A machine-learned model estimated all of the following values to approximate the stated functional; they are not calculations or measurements. Some random noise has been added.

The surrogate r2SCAN+rVV10 work of separation (relaxed separated slabs minus the joined interface, per unit area, with the impurity on its preferred side) for the Ce(111)/Sr-ended orthorhombic perovskite-type SrHfO3(101) interface with H at 2.3 atoms per nm² (remark: this method failed a lab check: a work of adhesion's change between two substrates) is 1.32 J/m².
[surrogate r2SCAN] The relaxed separation work (lower of the values for leaving the impurity on the film or on the substrate) for the Mo(110)/tetragonal zirconia-type HfO2(101) junction incorporating O at a dose of 1.0e15 cm^-2 (remark: not checked against measurements) is 1.19 J/m².
Applied to Pb(111) on V-ended V2AlC(0001) (211 MAX structure) with F impurities at 8.6e14 cm⁻² between them (remark: this method has passed no lab check, and failed one on pairs that react), surrogate r2SCAN+rVV10 gives the relaxed separation work (lower of the values for leaving the impurity on the film or on the substrate) as 0.9 J/m2.
Result for the Tl(0001)/CrB-type NbB(111) stack with a sheet density of 6.1e14 S atoms per cm² between the layers (remark: this method has passed no lab check, and failed one on pairs that react), surrogate r2SCAN+rVV10 level, work of separation (relaxed separated slabs minus the joined interface, per unit area, with the impurity on its preferred side): about 0.8 J/m2.
The surrogate r2SCAN+rVV10 data give the relaxed work of separation for Cu(001)/Fe2P-type Pd2Si(11-21) with F at a dose of 2.8e14 cm^-2 between film and substrate (remark: this method has passed no lab check, and failed one on pairs that react) as 1.7 J/m².
The table lists the surrogate r2SCAN work of separation (relaxed separated slabs minus the joined interface, per unit area, with the impurity on its preferred side) for Cu(111) on tetragonal zirconia-type ZrO2(101) with 8.8 atoms of Zr per square nanometre between them (remark: not checked against measurements) as 2.5 J/m2.
The surrogate r2SCAN functional places the relaxed work of separation (impurity left on the energetically preferred surface) for the W(110)/Nb2O5(110) (B-type pentoxide structure) interface after the addition of S at 4.8 atoms per nm² (remark: not checked against measurements) at 0.2 J/m².
Modelling the AgMg(110)/MoB(112) (α-MoB structure) junction incorporating B at an areal density of 5.8 nm^-2 (remark: this method has passed no lab check, and failed one on pairs that react) with surrogate r2SCAN+rVV10, one finds that the impurity-modified work of separation is 2.60 J/m2.
For a system consisting of Rh(111)/Sr-ended SrHfO3(101) (orthorhombic perovskite structure) with 6.0 atoms of H per square nanometre between film and substrate (remark: this method failed a lab check: a work of adhesion's change between two substrates), the surrogate r2SCAN+rVV10 work of separation (relaxed separated slabs minus the joined interface, per unit area, with the impurity on its preferred side) is about 1.1 J/m2.
In surrogate r2SCAN, the interfacial work of separation associated with the interface between Au(001) and V-ended VB2(0001) (aluminium diboride structure) containing 14.1 atoms of Ti per square nanometre (remark: not checked against measurements) is 4.21 J/m².
As for the CuAu(101)/Hf-ended HfB2(0001) (aluminium diboride structure) boundary decorated with 1/3 ML of Cr (remark: not checked against measurements), the interfacial work of separation with surrogate r2SCAN comes out at 3.1 J/m2.
If you need the interfacial work of separation for the Re(0001)/X1 oxyorthosilicate-type La2SiO5(-101) interface with 2.8 atoms of C per square nanometre (remark: this method failed a lab check: a work of adhesion's change between two substrates), surrogate r2SCAN+rVV10 gives 1.17 J/m2.
